# Output of a DFT surrogate for materials that may not exist (not simulated directly)

Calculations on the Sc<sub>3</sub>Os/a-HfSiO<sub>4</sub> interface, interfacial oxygen 2 nm⁻² with ML-r²SCAN (remark: a learned potential made the glass) yield a W<sub>sep</sub> (unrelaxed) of 2.93 J/m^2.